Formula  Symmetry  Theory  Reflectance at 550 nm [%]
Co4 Zn5  I4/mmm  ML-r2SCAN meta-GGA  54.0
Hf1 Ir1 Ti1  Pnma  ML-r2SCAN meta-GGA  48.7
Ir1 Ta1 Ti1 W1  P4mm  ML-r2SCAN meta-GGA  61.3
Ca1 Co1 Si3  Cmmm  ML-r2SCAN meta-GGA  41.6
La9 Mg5 Ni4  P4/mmm  ML-r2SCAN meta-GGA  57.0
Ac1 Sn2  P6$_2$22  ML-r2SCAN meta-GGA  55.9
B1 Pt3 Sm1  P4mm  ML-r2SCAN meta-GGA  62.0
Cu1 La2 Ni1 Si1  P2$_1$/m  ML-r2SCAN meta-GGA  51.0
Mg4CuSb3  P4/mmm  ML-r2SCAN meta-GGA  48.7
CaZrTaIr2  I-4m2  ML-r2SCAN meta-GGA  40.4
Cu2 Ga1 Zn8  C2/m  ML-r2SCAN meta-GGA  80.4
Ta2BiPPd2  Cm  ML-r2SCAN meta-GGA  51.0
Mg1 Pd14 Sc1  P4/mmm  ML-r2SCAN meta-GGA  63.0
MnTi3O6  P21/m  ML-r2SCAN meta-GGA  17.0
Ir2 Si2 Zn1  P-3m1  ML-r2SCAN meta-GGA  41.6
Ca8Zr4Mn9Zn3Ge16  P-4m2  ML-r2SCAN meta-GGA  47.9
Au11 In1 La1  C2/m  ML-r2SCAN meta-GGA  62.0
Bi1 Pd2 Sr1  Pnma  ML-r2SCAN meta-GGA  47.9
Ba1 Cu6 Nb1 Tc1  Immm  ML-r2SCAN meta-GGA  58.3
Ge2 Pt6 Rh1  P-62m  ML-r2SCAN meta-GGA  58.6
Ga1 Rh2 Y2  C2/c  ML-r2SCAN meta-GGA  50.2
Mn7 Ni1 Pt7 Se32  C2/m  ML-r2SCAN+rVV10  43.7
Cu7 Ni1  Fm-3m  ML-r2SCAN meta-GGA  68.9
Y4Rh2PtZn  R-3m  ML-r2SCAN meta-GGA  40.7
In1 Pt5  R32  ML-r2SCAN meta-GGA  64.9
Au1 Pd1 Pt2  P4/nmm  ML-r2SCAN meta-GGA  70.3
Ag1 Pd1 Y2  P4/mmm  ML-r2SCAN meta-GGA  44.2
Ba3 Bi1 Sn4  I4/mcm  ML-r2SCAN meta-GGA  47.8
Sr2Ca6HoPt6  I4/mmm  ML-r2SCAN meta-GGA  54.7
Mg1 Ni2 Ta1  Pmm2  ML-r2SCAN meta-GGA  51.0
Mg3CuMo  Cmcm  ML-r2SCAN meta-GGA  58.2
Al1 Ca8 Ga1 P1 S1  P2/m  ML-r2SCAN meta-GGA  38.9